Estimates for ideal, clean interfaces

tetragonal YSi2 (001)/cubic ScAs (100) interface | ML-predicted r²SCAN+rVV10 | work of separation 1.15 J/m²
TiN (001) on a Ti2N (111) substrate | ML-predicted r²SCAN+rVV10 (remark: this method has passed no lab check, and failed one on pairs that react) | work of separation 2.48 J/m²
rhombohedral RbSmS2 (0001)/cubic ZrO2 (111) interface | ML-predicted r²SCAN+rVV10 | work of separation 0.18 J/m²
β-NaN3 (01-12)/cubic SrO (100) interface | ML-predicted r²SCAN+rVV10 | work of separation 0.47 J/m²
orthorhombic SrNbO3 (101)/fcc Cu (100) interface | ML-predicted r²SCAN+rVV10 | work of separation 1.77 J/m²
CaCu5-type ThIr5 (10-10)/orthorhombic NiGe (101) interface | ML-predicted r²SCAN+rVV10 | work of separation 3.59 J/m²
hexagonal Co (10-10)/cubic NiAl (110) interface | ML-predicted r²SCAN+rVV10 | work of separation 3.74 J/m²
hexagonal WN (10-10)/MoSi2-type TaNi2 (110) interface | ML-predicted r²SCAN+rVV10 | work of separation 2.89 J/m²
bcc Nb (110)/kagome CoSn (0001) interface | ML-predicted r²SCAN+rVV10 | work of separation 4.54 J/m²
monoclinic NbSb2 (10-1)/rhombohedral LaAlO3 (0001) interface | ML-predicted r²SCAN+rVV10 (remark: this method failed a lab check: work of separation) | work of separation 0.58 J/m²
hexagonal Ru (0001)/cubic LaRu2 (110) interface | ML-predicted r²SCAN+rVV10 | work of separation 4.1 J/m²
cubic NbC (100)/tetragonal FePt (001) interface | ML-predicted r²SCAN+rVV10 | work of separation 3.65 J/m²
tetragonal Ti5Se4 (100)/cubic LaH2 (111) interface | ML-predicted r²SCAN+rVV10 | work of separation 0.84 J/m²
Pna21 MgGeN2(010) on Pcca BiGaO3(001) | ML-predicted r²SCAN+rVV10 | work of separation 1.81 J/m²
antiperovskite Ti3InN (100)/hexagonal CdSe (10-10) interface | ML-predicted r²SCAN+rVV10 (remark: this method failed a lab check: work of separation) | work of separation 1.64 J/m²
Chevrel-phase Mo3Te4 (01-12)/tetragonal YB4 (100) interface | ML-predicted r²SCAN+rVV10 | work of separation 1.03 J/m²